Approximate values from a learned model for real and hypothetical materials (not first-principles results).

With ML-hybrid DFT (HSE06), we obtain for CaBaGeSe4 in P21/m an estimated band gap of 2.4 eV. With ML-r2SCAN+rVV10, we obtain for amorphous Zr66Al19P15 oxide (remark: a learned potential made the glass) a Young's modulus of elasticity of 120 GPa. With ML-BEEF-vdW, on RPBE's structures, we obtain for Rh3MgB2(0001) surface in P6222 an adsorption energy ΔE_ads of OOH calculated with the BEEF-vdW functional of 2.4 eV. With ML-DFT (r2SCAN), we obtain for ZrLu4O8 in C2/m a r2SCAN-BTE orientationally averaged lattice thermal conductivity at 300 K in the isotopically pure limit of 9 W/mK. With ML-hybrid DFT (HSE06), we obtain for MgHF3 in C2 an estimated band gap of 9.8 eV. Calculations on Pt2NiV in Pmmn with ML-DFT (r2SCAN) yield a bulk modulus of 253 GPa. Calculations on BaCO3(001) surface in Pnma with ML-r2SCAN+rVV10 yield an ionization potential of 4.8 eV. Calculations on YFe2P2Rh7(010) surface in Cmmm with an ML model of the study of adsorption in HSE06 (starting from r2SCAN's structures) yield a HSE06 ΔE_ads(O) of -0.4 eV. With an ML model of a dielectric-dependent hybrid with spin–orbit coupling, we obtain for the AgNb0.25Ta0.75O3/CaSnO3 heterojunction, coherently strained to (001)-oriented LaAl0.5Ga0.5O3 (remark: this method failed a lab check) a ΔEc (CaSnO3 relative to AgTa0.75Nb0.25O3) of 1.1 eV. With ML-DFT (r2SCAN), we obtain for Ti3Co on amorphous HfSiO4 (remark: a learned potential made the glass) an unrelaxed work of adhesion of 2.9 J m⁻². With ML-r2SCAN+rVV10, we obtain for Rh(100)/MoS2 monolayer a rigid work of separation of 1.9 J m⁻². Calculations on the (0001) surface of Ti6OC in P-31c with ML-DFT (r2SCAN) yield a surface energy per unit area of 2.2 J m⁻².